Machine-learning estimates, not calculations

At the estimated r²SCAN+rVV10 level, TiTc(100) on ZnO₂H₂(001) (remark: this method failed a lab check: work of separation) shows a W_sep of 1.94 J/m2. According to estimated r²SCAN+rVV10, Fm-3m Ar(100) on Pnma CuSbS2(001) has a W_sep of 0.14 J/m2. According to estimated r²SCAN+rVV10, CoGa(110) on AlP(110) (remark: this method failed a lab check: work of separation) has a W_sep of 1.72 J/m2. At the estimated r²SCAN+rVV10 level, NdTe(100) on TiSi(210) shows a W_sep of 1.3 J/m2.